At the ML-r²SCAN+rVV10 level, ThSe(100) [Fm-3m] on a CuGaO2(01-12) [R-3m] substrate, fit 2 (remark: this method failed a lab check) shows a work of separation per unit area of 1.26 J/m^2. According to ML-r²SCAN+rVV10, ThS2(001) [Pnma] on a MoS2(0001) [P6_3/mmc] substrate (remark: this method failed a lab check) has a work of separation per unit area of 0.39 J/m^2. At the ML-r²SCAN+rVV10 level, SrZnO2(001) [Pnma] on an As2O5(100) [P2_12_12_1] substrate (remark: this method failed a lab check) shows a work of separation per unit area of 1.76 J/m^2. According to ML-r²SCAN+rVV10, NbFeSb(110) [F-43m] on a Ca4As2O(001) [I4/mmm] substrate (remark: this method failed a lab check) has a work of separation per unit area of 1.31 J/m^2. At the ML-r²SCAN+rVV10 level, CoSi(111) [P2_13] on a Mo3B2(100) [P4/mbm] substrate (remark: this method failed a lab check) shows a work of separation per unit area of 5.22 J/m^2. At the ML-r²SCAN+rVV10 level, KLaTe2(0001) [R-3m] on a Ta3AlC2(0001) [P6_3/mmc] substrate (remark: this method failed a lab check) shows a work of separation per unit area of 0.40 J/m^2. According to ML-r²SCAN+rVV10, LaCuOS(001) [P4/nmm] on a Mg3P2(100) [Ia-3] substrate (remark: this method failed a lab check) has a work of separation per unit area of 1.46 J/m^2. According to ML-r²SCAN+rVV10, Cu2GeS3(010) [Cc] on a SnO2(100) [P4_2/mnm] substrate (remark: this method failed a lab check) has a work of separation per unit area of 0.81 J/m^2. According to ML-r²SCAN+rVV10, AgBr(100) [Fm-3m] on a BaZnO2(0001) [P3_121] substrate (remark: this method failed a lab check) has a work of separation per unit area of 0.99 J/m^2. At the ML-r²SCAN+rVV10 level, P-3m1 Nd2O2Se(01-11) on P63/mmc MoTe2(0001) (remark: this method failed a lab check) shows a work of separation per unit area of 0.38 J/m^2. At the ML-r²SCAN+rVV10 level, Zn2SiO4(11-20) [R-3] on a ZnS(110) [F-43m] substrate, fit 2 (remark: this method failed a lab check) shows a work of separation per unit area of 0.82 J/m^2. According to ML-r²SCAN+rVV10, Ti3Al(0001) [P6_3/mmc] on a Si(110) [Fd-3m] substrate, fit 2 (remark: this method failed a lab check) has a work of separation per unit area of 3.54 J/m^2. At the ML-r²SCAN+rVV10 level, Pt3Te4(0001) [R-3m] on a Hf(0001) [P6_3/mmc] substrate (remark: this method failed a lab check) shows a work of separation per unit area of 2.32 J/m^2. According to ML-r²SCAN+rVV10, In6S7(100) [P2_1/m] on a PdS2(001) [Pbca] substrate (remark: this method failed a lab check) has a work of separation per unit area of 0.34 J/m^2. At the ML-r²SCAN+rVV10 level, Ga(111) [Cmce] on a NbRu(101) [P4/mmm] substrate (remark: this method failed a lab check) shows a work of separation per unit area of 3.20 J/m^2. At the ML-r²SCAN+rVV10 level, ZnSiN2(010) [Pna2_1] on a Ca4Sb2O(001) [I4/mmm] substrate (remark: this method failed a lab check) shows a work of separation per unit area of 1.13 J/m^2.